Surrogate-model predictions

{"formula": "Be(0001)/orthorhombic perovskite-type SrSnO3(001) interface", "xc": "surrogate r2SCAN+rVV10", "remark": "this method failed a lab check: a work of adhesion's change between two substrates", "work of separation [J/m²]": 2.3}
{"formula": "film of Au(100) on NbRu(101)", "xc": "surrogate r2SCAN+rVV10", "work of separation [J/m²]": 3.6}
{"formula": "film of PtCoO2(01-12) on Zn(0001)", "xc": "surrogate r2SCAN+rVV10", "work of separation [J/m²]": 1.6}
{"formula": "film of RuAl(111) on HoTe(100)", "xc": "surrogate r2SCAN+rVV10", "work of separation [J/m²]": 2.7}
{"formula": "F-43m BP(111)B on P-3m1 Tm2O2S(0001)", "xc": "surrogate r2SCAN+rVV10", "work of separation [J/m²]": 1.6}
{"formula": "film of FeNi3(110) on B(01-12)", "xc": "surrogate r2SCAN+rVV10", "remark": "this method failed a lab check: work of separation", "work of separation [J/m²]": 4.4}
{"formula": "film of Cs2HgO2(110) on tetragonal GeO2(110)", "xc": "surrogate r2SCAN+rVV10", "work of separation [J/m²]": 0.6}
{"formula": "film of ScS(100) on Sb2Se3(101)", "xc": "surrogate r2SCAN+rVV10", "remark": "this method failed a lab check: work of separation", "work of separation [J/m²]": 0.7}
{"formula": "film of SrPd2(100) on CaO(100)", "xc": "surrogate r2SCAN+rVV10", "remark": "this method failed a lab check: work of separation", "work of separation [J/m²]": 0.9}
{"formula": "film of FeGa3(001) on ZnTe(100)", "xc": "surrogate r2SCAN+rVV10", "work of separation [J/m²]": 1.3}
{"formula": "film of B6O(01-12) on Zn2PN3(100)", "xc": "surrogate r2SCAN+rVV10", "work of separation [J/m²]": 3.1}
{"formula": "film of TaB(111) on K2PtS2(011)", "xc": "surrogate r2SCAN+rVV10", "remark": "this method failed a lab check: work of separation", "work of separation [J/m²]": 0.9}
{"formula": "film of FeB(210) on MgS(100)", "xc": "surrogate r2SCAN+rVV10", "remark": "this method failed a lab check: work of separation", "work of separation [J/m²]": 0.7}
{"formula": "film of PtSn(10-10) on ThRh3(100)", "xc": "surrogate r2SCAN+rVV10", "work of separation [J/m²]": 3.6}
{"formula": "film of Ta(110) on CuScO2(10-10)", "xc": "surrogate r2SCAN+rVV10", "remark": "this method failed a lab check: work of separation", "work of separation [J/m²]": 2.2}
{"formula": "Pm-3m ScPt3(100) on Fm-3m ThGe(100)", "xc": "surrogate r2SCAN+rVV10", "work of separation [J/m²]": 3.7}
{"formula": "Fm-3m NiSi2(110) on Fm-3m Ag(111)", "xc": "surrogate r2SCAN+rVV10", "work of separation [J/m²]": 1.9}
{"formula": "I4/mmm Sm2O2Te(101) on R-3m Ba2NF(0001)", "xc": "surrogate r2SCAN+rVV10", "work of separation [J/m²]": 0.8}
{"formula": "P6222 NbSi2(10-10) on I-42d AgInTe2(110)", "xc": "surrogate r2SCAN+rVV10", "remark": "this method failed a lab check: work of separation", "work of separation [J/m²]": 1.6}
{"formula": "film of La10Si8O3(10-10) on Dy(10-10)", "xc": "surrogate r2SCAN+rVV10", "work of separation [J/m²]": 1.9}
{"formula": "film of Ru2Si(100) on NiB(111)", "xc": "surrogate r2SCAN+rVV10", "work of separation [J/m²]": 4.3}
{"formula": "film of ScS(100) on cubic GeTe(100)", "xc": "surrogate r2SCAN+rVV10", "remark": "this method failed a lab check: work of separation", "work of separation [J/m²]": 0.7}
{"formula": "Fm-3m TbAs(100) on I4/mmm TiH2(112)", "xc": "surrogate r2SCAN+rVV10", "work of separation [J/m²]": 1.4}
{"formula": "P4/mbm Ta3B2(110) on Imma BaAg2(112)", "xc": "surrogate r2SCAN+rVV10", "work of separation [J/m²]": 2.3}
{"formula": "P4/mmm TiAl(110) on P63/mcm Zr5Al3C(10-10)", "xc": "surrogate r2SCAN+rVV10", "work of separation [J/m²]": 3.2}
{"formula": "film of CoPt(001) on Si(111)", "xc": "surrogate r2SCAN+rVV10", "remark": "this method failed a lab check: work of separation", "work of separation [J/m²]": 4.7}
{"formula": "I4/m Ti5Se4(100) on Pmmn RuB2(110)", "xc": "surrogate r2SCAN+rVV10", "work of separation [J/m²]": 1.9}
{"formula": "Pnma PdGe(111) on Fm-3m Rb2O(100)", "xc": "surrogate r2SCAN+rVV10", "remark": "this method failed a lab check: work of separation", "work of separation [J/m²]": 0.6}
{"formula": "film of MgAu(100) on Fe2B(211)", "xc": "surrogate r2SCAN+rVV10", "work of separation [J/m²]": 2.8}
{"formula": "film of TiSi2(021) [Cmcm] on Tb(10-10)", "xc": "surrogate r2SCAN+rVV10", "work of separation [J/m²]": 3.2}
{"formula": "film of TiSi2(010) [Cmcm] on Si(110)", "xc": "surrogate r2SCAN+rVV10", "remark": "this method failed a lab check: work of separation", "work of separation [J/m²]": 2.7}
{"formula": "film of WSi2(101) on NaYS2(0001)", "xc": "surrogate r2SCAN+rVV10", "remark": "this method failed a lab check: work of separation", "work of separation [J/m²]": 0.4}